# ML estimates for possibly hypothetical materials (not calculations)

With ML-r2SCAN, we obtain for the (100) surface of CeMn4Ti8 (space group I4/mmm) a S adsorption energy (r2SCAN) of -3.88 eV.
With ML-r2SCAN, we obtain for H6Si2O (space group P2_12_12_1, no. 19) a bulk modulus of 8.0 GPa.
Calculations on Al3BN4 (space group Cm, no. 8) with ML-r2SCAN yield a high-frequency dielectric constant of 4.44.
Calculations on the RbLaO2(10-14)/cubic ZnS(110) heterointerface with ML-r²SCAN+rVV10 with HSE06 band edges yield a VBO (RbLaO2 − ZnS) of -0.04 eV.
With ML-r²SCAN+rVV10, we obtain for a-Si23.8Te11.2O54.5N10.4 (remark: a learned potential made the glass) an energy of formation from the elements of -2.15 eV per atom.
With ML-r²SCAN+rVV10, we obtain for the Sr3Bi2Te2S4 (0001) surface (space group R-3m, no. 166) an ionization potential (IP) of 6.00 eV.
With ML-r²SCAN+rVV10, we obtain for CoTe (2L) (remark: this method failed a lab check) a work of separation of 0.368 J m⁻².
With ML-r2SCAN, we obtain for scandium tantalum oxide (ScTaO4) (space group P2/c, no. 13) an ε_elec from r2SCAN of 4.59.
With an ML model of the study of adsorption in HSE06+D4 (starting from r²SCAN's structures), we obtain for the NpO2Br2 (112) surface (space group I4/mmm, no. 139) a ΔE_ads(OH) at the HSE06-D4 level of 1.83 eV.
Calculations on crystalline Hf3WC4 on amorphous HfO2 with 7 O/nm² between them with ML-r2SCAN (remark: a learned potential made the glass; this method failed a lab check) yield a Φm,eff of 3.81 eV.
Calculations on a-Hf18.2Nb12.9Al2O56.8N10 with ML-r2SCAN (remark: a learned potential made the glass) yield an εs of 22.2.
Calculations on a VP/ZnTe(001) Schottky junction with ML-r²SCAN with HSE06 band edges (remark: this method failed a lab check) yield an n-type Schottky barrier height of 1.36 eV.
Calculations on the (111) facet of cesium rubidium telluride (CsRb5Te3) (space group Pnma, no. 62) with ML-r2SCAN yield a surface energy of 0.20 J m⁻².
Calculations on Pb(111) deposited on sinoite-structured Si2N2O(010) with ML-r²SCAN+rVV10 (remark: this method failed a lab check) yield a work of separation of 0.93 J m⁻².
With ML-r2SCAN, we obtain for indium aluminum antimonide (In7AlSb8) (space group F-43m, no. 216) a predicted band-gap energy of 0.30 eV.
Calculations on F_S in KCu4AsS4 (space group P2_1, no. 4) with ML-DD-RSH-CAM (remark: further charges may be stable) yield a transition level ε(0/−) measured from the VBM of 1.73 eV.
With ML-r2SCAN, we obtain for strontium tantalum nitride (SrTa2N4) (space group Cmcm, no. 63) a high-frequency dielectric constant of 10.5.
Calculations on MgSn6Fe7S14 (space group Pna21) with ML-r²SCAN+rVV10 (remark: without LO-TO splitting) yield an ω_max(Γ) of 370 cm-1.
With an ML model of the study of adsorption in HSE06+D4 (starting from r²SCAN's structures), we obtain for the Cu2SeS (102) surface (space group P4/nmm, no. 129) a HSE06+D4 adsorption energy of hydrogen of -0.39 eV.
With ML-r²SCAN+rVV10, we obtain for the (0001) facet of ScAu2 intermetallic (space group P6/mmm, no. 191) a workfunction of 4.22 eV.
Calculations on a dilute Cu solute in In (space group I41/amd) with ML-r2SCAN yield a solution energy relative to the elemental solute of 0.71 eV.
Calculations on cerium zirconium copper oxide (Ce6ZrCu3O17) (space group Fddd, no. 70) with ML-r²SCAN+U+rVV10 yield a hole mass of 3.3 m0.
Calculations on TaN on HfSiO4 with ML-r2SCAN (remark: a learned potential made the glass) yield an unrelaxed work of adhesion of 1.67 J m⁻².
With ML-r²SCAN+rVV10, we obtain for AgBe2AlSe4 (space group I-42m) (remark: without LO-TO splitting) an ω_max(Γ) of 506 cm-1.
With ML-r²SCAN+rVV10, we obtain for RbRhS (space group P31m) an E_form of -0.70 eV per atom.
With ML-r²SCAN with HSE06 band edges, we obtain for a Pd2Si/GaAs(100) Schottky junction (remark: this method failed a lab check) an n-type Schottky barrier height of 0.75 eV.
Calculations on the SrCu2O2(100)/Nd2O2Se(01-11) heterointerface with ML-r²SCAN+rVV10 with HSE06 band edges (remark: 4f levels left out) yield a VBO (SrCu2O2 − Nd2O2Se) of -0.04 eV.
Calculations on Zr6SbO4 (space group P-62m, no. 189) with ML-r2SCAN yield a predicted band-gap energy of 0.00 eV.
With ML-r2SCAN, we obtain for Mn dissolved in Ti at 850 K a free energy change per solute atom on segregation from the bulk to grain boundaries of -0.17 eV.
With ML-r2SCAN, we obtain for Sr2Pd2Ga (space group Immm) a G of 23.6 GPa.
Calculations on K2(O2)Br (space group C2/m) with ML-r²SCAN+rVV10 yield an effective mass of electrons of 8.1 m0.
With ML-r²SCAN on a learned potential's paths, we obtain for Mo migration by the vacancy mechanism in TaW3Mo4 (space group Immm) (path: the easiest) a diffusion barrier of 1.99 eV.